Machine-learning estimates, not calculations

We ran ML-estimated r2SCAN+rVV10 on a C(0001) (P6₃/mmc)/Re(101̄0) (P6₃/mmc) stack and found that its work of separation (WoS) is 0.79 J/m^2. When Cmce BaB2Se6(001) on I-42d MgGeP2(110) is calculated with ML-estimated r2SCAN+rVV10, the work of separation (WoS) is 0.26 J/m^2. We ran ML-estimated r2SCAN+rVV10 on a Cu₃Ge(100) (Pmmn)/PrMg(100) (Pm3̄m) stack and found that its work of separation (WoS) is 2.21 J/m^2. We ran ML-estimated r2SCAN+rVV10 on a Nb₃Au(100) (Pm3̄n)/Ta₂GaC(0001) (P6₃/mmc) stack and found that its work of separation (WoS) is 5 J/m^2. When an Au(100) (Fm3̄m)/CaZn₂As₂(101̄1) (P3̄m1) stack is calculated with ML-estimated r2SCAN+rVV10 (remark: this method failed a lab check: work of separation), the work of separation (WoS) is 1.27 J/m^2. We ran ML-estimated r2SCAN+rVV10 on a Sr₂Nb₅O₉(001) (P4/mmm)/Co₂FeGa(100) (Fm3̄m) stack and found that its work of separation (WoS) is 2.6 J/m^2. We ran ML-estimated r2SCAN+rVV10 on Pt(001) bonded to rock salt-type SrO(110) (remark: this method failed a lab check: a work of adhesion's change between two substrates) and found that its interfacial cleavage energy is 1.71 J/m^2. When Rh(001) on LaB6(111) (calcium hexaboride structure) is calculated with ML-estimated r2SCAN+rVV10 (remark: this method has passed no lab check, and failed one on pairs that react), the interfacial cleavage energy is 3.45 J/m^2.